Neural-network predictions for possibly hypothetical materials (not first-principles results).

ML-r²SCAN+rVV10 predicts that a neutral vacancy on the Bi sublattice (V_Bi) in Bi4SeTe5 (space group R-3m) has a change of the net moment by a vacancy of 0.005 μB.

ML-r2SCAN gives cubic double perovskite InO6SbSr2 a mean phonon frequency of 306 cm-1.

ML-r²SCAN+U predicts that O34P2Rb3TaTi2V12 (space group P1) has an elastic constant (C44) of 22.0 GPa.

ML-r2SCAN gives CoPtZr (space group P-62m) a mean sound speed of 2.78 km/s.

ML-r2SCAN gives AlCo8TiV3 (space group P-421m) a reflectance (450 nm) of 60.0 %.

ML-r²SCAN+rVV10 shifted to the HSE06 gap gives K2HI2F (space group P-4m2) an efficiency of an ideal solar cell 0.5 μm thick by direct absorption of 0.1 %.

ML-r²SCAN+rVV10 gives Ba4PtZn (space group C2/c) a rms Fermi velocity of 2.57 ×10⁵ m/s.

ML-r²SCAN+U gives CdO4PRb (space group P21) a minimum lattice thermal conductivity of 0.665 W/(m K).

ML-r2SCAN gives Nb5Te2Tl2 (space group I4/mmm) a predicted band gap with spin-orbit coupling of 0.00 eV.

ML-r2SCAN predicts that FGa2Sm (space group Cmmm) has an elastic constant (C33) of 138 GPa.

ML-r2SCAN predicts that CuMn5Tb4 (space group P4/mmm) has a wavelength (dip in reflectance) of 467 nm.

ML-r²SCAN+rVV10 predicts that AlBr6HgNa (space group C2) has a cohesive energy with spin-orbit coupling of 2.62 eV/atom.

ML-r2SCAN predicts that LaMgN2 (space group Fd-3m) has a Young's modulus of 131 GPa.

ML-r2SCAN predicts that GaPaO4 (space group P21/c) has an elastic constant (C33) of 291 GPa.

ML-r²SCAN and HSE06 gives O5OsRb2 (space group Pnma) an ionic permittivity of 4.38.

ML-r²SCAN+rVV10 gives the (10-1) surface of Cs5NaZn2Ga2I16 (space group P1) a predicted gap at face of 2.47 eV.

ML-r2SCAN predicts that V5Zn2C3 (space group R-3m) has a mean interband ε2 from 800 to 2500 nm of 40.0.

ML-r2SCAN predicts that ScSi4TiZr4 (space group P4/m) has a mean sound speed of 4.73 km/s.

ML-r2SCAN gives Al2LiMg (space group Pnma) a transverse sound speed of 4.24 km/s.

ML-r2SCAN predicts that Al2S4Sr (space group Fddd) has a cohesive energy of 4.66 eV/atom.

ML-r2SCAN predicts that NaGdP4O12 (space group P21/c) has a distance to the next valence band of 0.000 eV.

ML-PBEsol+U predicts that LaMoO4 (space group C2/c) has a total infrared intensity of 6978 km/mol.

ML-r2SCAN predicts that CoFe4PtSb4Y4 (space group I-42d) has a lowest plasmon of 15.7 eV.

ML-r2SCAN gives the Ga2MoO6 (1 0 0) surface (space group P42/mnm) a predicted gap at face of 1.04 eV.